Machine-learning estimates (not simulated directly):

According to ML-HSE06, Sr3GeO (R-3) has an energy of formation of -1.40 eV/atom.

At the ML-r²SCAN+rVV10 level, WBaF8 (P422) shows an energy of formation of -3.32 eV/atom.

According to ML-r2SCAN, SnZn6Cu6 (Immm) has an energy of formation of -0.03 eV/atom.

At the ML-HSE06 level, Li7AsN4 (P-43m) shows an energy of formation of -0.45 eV/atom.

According to ML-r2SCAN, Sn3Tc9Ce6Ba6O38 (Cm) has an energy of formation of -2.56 eV/atom.

According to ML-r²SCAN+rVV10, Fr2SBr2Cl4 (I4/m) has an energy of formation of -1.24 eV/atom.

According to ML-r2SCAN, La6PtY2Ge4 (R-3m) has an energy of formation of -0.85 eV/atom.

According to ML-HSE06+D3, Mg4TeSe3 (P-43m) has an energy of formation of -1.29 eV/atom.